Surrogate-model predictions

With surrogate HSE06, we obtain for Be at a Hf site paired with Si in place of one Hf atom in monoclinic HfO2 a binding energy (positive if they attract) (Be_Hf(-2) + Si_Hf(-1) → Be_Hf–Si_Hf(-3)) of 0.35 eV.

Calculations on F on O's site next to Se on O's site in HfZrO4 (space group Pc) (an ordered alloy) with ML-HSE06 yield a binding energy, neutral complex from neutral partners of 0.31 eV.

Calculations on the C-on-N substitution next to the Be_i defect in wurtzite AlN with ML-HSE06 yield a stabilization energy of the pair in C_N(-1) + Be_i(0) → C_N–Be_i(-1) of 0.35 eV.

With ML-predicted HSE06, we obtain for the nearest-neighbour pair of a single Ti atom replacing Zn and Al substituting for Ga in crystalline InGaZnO4, with Ga and Zn ordered in rows a binding energy associated with Al_Ga(0) + Ti_Zn(+2) → Al_Ga–Ti_Zn(+2) of 0.02 eV.

With ML-predicted HSE06, we obtain for substitutional Ag on the Si site with one Sn atom in place of a host Si atom as its nearest neighbour in diamond cubic Si a reaction energy gain for Ag_Si(-1) + Sn_Si(0) → Ag_Si–Sn_Si(-1) of 0.31 eV.

With estimated HSE06, we obtain for Cd on the Ga sublattice and Ge occupying one Ga site side by side in zinc-blende GaAs a reaction energy gain for Cd_Ga(-1) + Ge_Ga(+1) → Cd_Ga–Ge_Ga(0) of 0.3 eV.

With surrogate HSE06, we obtain for the nearest-neighbour configuration of the Ti-on-Sn substitution and the K-on-Sn substitution in litharge-type SnO a binding energy (positive if they attract) (between neutral defects) of 0.17 eV.

With ML-predicted HSE06, we obtain for one S atom in place of a host N atom and the Cl-on-N substitution on neighbouring sites in wurtzite GaN (space group P63mc) a binding energy, neutral complex from neutral partners of 0 eV.

With ML-HSE06, we obtain for C on the Zr sublattice and the O vacancy on neighbouring sites in monoclinic ZrO2 a binding energy evaluated at mid-gap of 1.45 eV.

With estimated HSE06, we obtain for a nearest-neighbor pair of a P_La substitution and Ca on the Al site in rhombohedral LaAlO3 a binding energy (positive if they attract) (Ca_Al(-1) + P_La(+2) → Ca_Al–P_La(+1)) of 1 eV.

With estimated HSE06, we obtain for an extra Be atom between lattice sites with N at a site normally held by O as its nearest neighbour in quartz-type GeO2 a neutral-state association energy of 3.12 eV.

With ML-HSE06, we obtain for Zn occupying one Be site and a single Cd atom replacing Be side by side in wurtzite BeO a complex binding energy, Cd_Be(0) + Zn_Be(+1) → Cd_Be–Zn_Be(+1) of 0.21 eV.